Estimated by a model fitted to DFT

Crystal & Symmetry & Case & Functional & Remark & Result \\
\hline
HfO2 & No. 29 & Ni–Co complex (Ni_Hf–Co_i) & ML-predicted HSE06 & shallow levels aren't counted & transition level above valence band (-4/-5) 6.04 eV \\
4H-SiC & P63mc & N on C's site next to interstitial Co & surrogate HSE06 & shallow levels aren't counted & transition level above valence band (+1/0) 2.31 eV \\